Surrogate-model predictions for known or invented materials:

We ran ML-r2SCAN on Sr11LaIn3Ag5 intermetallic [P-6m2, #187] and found that its intraband plasma frequency is 1.70 eV. We ran ML-r²SCAN+rVV10 on Rh (001)/Mo-ended tungsten carbide-type MoC (0001) (remark: this method failed a lab check) and found that its interfacial cleavage energy is 5.89 J m-2. We ran ML-r2SCAN on amorphous S52Ti48 oxynitride with 11% N (remark: a learned potential made the glass) and found that its energy of formation per atom is -2.28 eV per atom. When the WSi2 (110)/1L BiOCl contact is calculated with ML-r²SCAN+rVV10 with HSE06 band edges (remark: this method failed a lab check), the n-type SBH is -0.42 eV.